Estimates for ideal, clean interfaces

ML-predicted r2SCAN+rVV10 run on Sb(0001)/ε-GaSe(0001) interface (remark: this method failed a lab check: work of separation) finished: work of separation = 0.22 J/m²
ML-predicted r2SCAN+rVV10 run on I4/mmm TiAl3(001) on Fm-3m LaSe(100) finished: work of separation = 1.56 J/m²
ML-predicted r2SCAN+rVV10 run on PdSb2(111)/MnIr(101) interface finished: work of separation = 2.64 J/m²
ML-predicted r2SCAN+rVV10 run on Cmcm ZrSi(001) on P6/mmm SrAg5(10-10) finished: work of separation = 2 J/m²
ML-predicted r2SCAN+rVV10 run on CoSn2(100)/ScB2(0001) interface finished: work of separation = 2.47 J/m²
ML-predicted r2SCAN+rVV10 run on P6/mmm YCu5(10-10) on Pna21 MgSiN2(100) (remark: this method failed a lab check: work of separation) finished: work of separation = 2.66 J/m²
ML-predicted r2SCAN+rVV10 run on ZrAl3(101)/CuAl2(211) interface finished: work of separation = 2.62 J/m²
ML-predicted r2SCAN+rVV10 run on Li3Sb(111)/CeO2(111) interface finished: work of separation = 1.32 J/m²